# Machine-learning estimates for materials that may not exist (not first-principles results)

With ML-DFT (r2SCAN), we obtain for La3Au on amorphous ZrO2 (remark: a learned potential made the glass; this method failed a lab check) an effective work function of 3.57 eV.

Calculations on Ti0.71Ge0.17Nb0.12O2.06 glass with ML-r2SCAN+rVV10 (remark: a learned potential made the glass) yield a formation energy of -2.96 eV/atom.